A fitted model's guesses for possibly hypothetical materials.

When Li5O5Ta (#15) is calculated with ML-DFT-r2SCAN, the electron polaron binding is 241 meV.

When B2ClO4Pr (#2) is calculated with ML-DFT-r2SCAN, the electron polaron binding is 282 meV.

When Al2Mg3O12Sc4 (#227) is calculated with ML-DFT-r2SCAN, the electron polaron binding is 235 meV.

When NbO4Rh (#13) is calculated with ML-DFT-r2SCAN, the electron polaron binding is 73 meV.

When CoCrLa4O10 (#64) is calculated with ML-DFT-r2SCAN, the electron polaron binding is 208 meV.

When plutonium(IV) oxide (PuO2) (#15) is calculated with ML-DFT-r2SCAN, the electron polaron binding is 165 meV.

We ran ML-DFT-r2SCAN on Cu2GaInS2Se2 (#1) and found that its electron polaron binding is 5 meV.

When Ag5(AsO4)Te (P4/nmm) is calculated with ML-DFT-r2SCAN, the electron polaron binding is 23 meV.

When CdSeTeZn (#160) is calculated with ML-r2SCAN+rVV10 and r2SCAN, the electron polaron binding is 7 meV.

We ran ML-DFT-r2SCAN on B2MgO6Pb2 (#12) and found that its electron polaron binding is 123 meV.

When Ba2HfK2Mn2Se8 (#2) is calculated with ML-DFT-r2SCAN, the electron polaron binding is 61 meV.

When Tl8Hg11S6I12Br6 (P42mc) is calculated with ML-r2SCAN+rVV10 and r2SCAN, the electron polaron binding is 32 meV.

When Mg3Sr5Te8 (#166) is calculated with ML-r2SCAN+rVV10 and r2SCAN, the electron polaron binding is 35 meV.

We ran ML-DFT-r2SCAN on Ca2Lu2O6Zn (#2) and found that its electron polaron binding is 134 meV.

When B3CsS5 (#19) is calculated with ML-DFT-r2SCAN, the electron polaron binding is 79 meV.

We ran ML-DFT-r2SCAN on CaF4K2 (#139) and found that its electron polaron binding is 229 meV.

When ScNbS4 (P21/c) is calculated with ML-DFT-r2SCAN, the electron polaron binding is 40 meV.

We ran ML-DFT-r2SCAN on Er2O4Sr (#62) and found that its electron polaron binding is 170 meV.

We ran ML-DFT-r2SCAN on Sr2PN3 (P-1) and found that its electron polaron binding is 115 meV.

We ran ML-DFT-r2SCAN on In4Ti3O12 (P-1) and found that its electron polaron binding is 168 meV.

When LaSb2Te4Y (#10) is calculated with ML-r2SCAN+rVV10 and r2SCAN, the electron polaron binding is 11 meV.

We ran ML-DFT-r2SCAN on CaCu3ScSe4 (#1) and found that its electron polaron binding is 25 meV.

When Al2MgTe4 (#111) is calculated with ML-r2SCAN+rVV10 and r2SCAN, the electron polaron binding is 17 meV.

When Cu2InAlAu2S2 (P1) is calculated with ML-DFT-r2SCAN, the electron polaron binding is 18 meV.